These calculated values have been blurred a little, so none is exact

| formula | space group | system | theory | remark | result |
|---|---|---|---|---|---|
| α-Al2O3 | R-3c | complex of carbon substituting for aluminum and a V_Al vacancy | approximate HSE06 | C_Al–v_Al(-3) may not be converged; C_Al–v_Al(-4) may not be converged | -3/-4 charge-state transition energy above the VBM 6.83 eV |
| wurtzite GaN | - | nearest-neighbour configuration of Mg occupying one Ga site and one Ca atom in place of a host Ga atom | approximate HSE06 | - | ε(-1/-2) − E_V 1.43 eV |